# Values estimated by a neural network for possibly hypothetical materials (not first-principles results)

We ran ML-r2SCAN+rVV10 on the trigonal InSiTe3(0001) surface (P-31m) and found that its ionization potential (IP) is 5.5 eV.
When tetragonal Cd2SnSe4 (I-4) is calculated with ML-HSE06, the estimated energy gap is 1.6 eV.
When gadolinium vacancy hopping in monoclinic Gd9Ta2NbO21 (P2/m) (ion charge: 3, path: the easiest) is calculated with ML-r2SCAN on a learned potential's paths, the migration energy ΔEm is 2.5 eV.
We ran ML-HSE06 + spin-orbit coupling on GaP/GaAs0.5P0.5 on Ge(110) (remark: this method failed a lab check) and found that its electron barrier from GaP into GaAs0.5P0.5 is 0.1 eV.
We ran ML-r2SCAN on trigonal Ca3ZnGe5O14 (P321) and found that its incompressibility is 104 GPa.
When the interface of β-Ga2O3 with β-Al0.5In0.5GaO3 on β-Al0.25Ga1.75O3(001) is calculated with an ML model of a dielectric-dependent hybrid + spin-orbit coupling (remark: this method failed a lab check), the electron barrier from β-Ga2O3 into β-Al0.5In0.5GaO3 is -0.1 eV.
When cubic Mg3HgSe4 (P-43m) is calculated with ML-r2SCAN+rVV10, the estimated energy gap is 1.8 eV.
When beryllium-site vanadium in hexagonal BeO (P63mc) (in the growth that favours it most) is calculated with ML-r2SCAN with HSE06 band edges (remark: further charges may be stable), the midgap formation energy is 3.0 eV.
When triclinic BiGeSe4 (P-1) is calculated with ML-r2SCAN+rVV10, the incompressibility is 21 GPa.
We ran ML-r2SCAN on Ta_{Hf} in monoclinic HfO2 (P21/c) (remark: further charges may be stable) and found that its trap level Et − Ev (-1/0) is 5.0 eV.
When trigonal Cu2In3Sn (P3m1) is calculated with ML-r2SCAN, the Drude plasma frequency is 7.1 eV.
When H_{i} in monoclinic Cu2Al2TeS3 (C2) (in the growth that favours it most) is calculated with ML-r2SCAN with HSE06 band edges (remark: further charges may be stable), the midgap formation energy is 1.7 eV.
When the (110) surface of PbLaAl3O7 (P21) is calculated with ML-r2SCAN, the surface energy is 1.2 J/m^2.
We ran ML-r2SCAN on BaGeO2S (Cmcm) (at 300 K) and found that its isotopically pure lattice thermal conductivity is 4 W/mK.
When a dilute Ti impurity in bcc Nb is calculated with ML-r2SCAN, the heat of solution with respect to the pure elemental solute is 0.2 eV.
We ran ML-r2SCAN on cubic Sr6SnO8 (Fm-3m) and found that its incompressibility is 90 GPa.
We ran ML-r2SCAN+U on SrO2 (Im-3) and found that its effective mass of electrons is 1.2 m₀.
We ran ML-HSE06 on Sn_{i} in monoclinic Ba2SnTe4 (P21) (remark: further charges may be stable) and found that its trap level Et − Ev (0/+1) is 0.8 eV.
When orthorhombic MgGeTa2Mo2O12 (Cmmm) is calculated with ML-r2SCAN+rVV10, the effective mass of electrons is 2.3 m₀.
We ran ML-RPBE on the trigonal GdZn7Cu6(01-11) surface (P-3m1) and found that its hydrogen adsorption energy calculated with the RPBE functional is -0.2 eV.
When a ScIn3/H-terminated diamond(001) Schottky junction is calculated with ML-r2SCAN, the interfacial energy γ is 0.9 J/m^2.
We ran ML-r2SCAN on orthorhombic Nb3Ru5 (Cmmm) and found that its incompressibility is 266 GPa.
When the Cu–Zn antisite pair in hexagonal Mg14CuZn (P-6m2) (charge: 0) is calculated with ML-r2SCAN, the total energy change on exchanging the positions of two nearby atoms is -0.1 eV.
We ran ML-r2SCAN with HSE06 band edges on Ge_{P} in tetragonal BaSn2P2 (P42mc) (in the growth that favours it most) (remark: further charges may be stable) and found that its midgap formation energy is 1.0 eV.
When trigonal BaIn2SiTeS5 (P31) is calculated with ML-HSE06+D3, the estimated energy gap is 2.7 eV.
When tetragonal Mn3Mo3Pt10 (I-4) is calculated with ML-r2SCAN, the estimated energy gap is 0.0 eV.
We ran ML-r2SCAN+rVV10 on Na2KAuO2 (Pnnm) and found that its effective mass of electrons is 1.2 m₀.
We ran ML-r2SCAN with HSE06 band edges on an yttrium monoselenide/cadmium telluride (110) Schottky junction (remark: this method failed a lab check) and found that its Schottky barrier height for electrons is 0.1 eV.
When a Hf2Pd/β-Ga2O3(001) Schottky junction is calculated with ML-r2SCAN, the interfacial energy γ is -3.3 J/m^2.
We ran ML-r2SCAN+rVV10 on amorphous In62W25Mg13 oxide (remark: a learned potential made the glass) and found that its formation energy E_f is -2.1 eV per atom.
When largely disordered AgCo on top of a-Al2O3 is calculated with ML-r2SCAN (remark: a learned potential made the glass), the work per unit area to separate the interface without relaxation is 0.7 J/m^2.
When O3Co4Ge4 (I4/mmm) is calculated with ML-r2SCAN, the shear modulus μ is 55 GPa.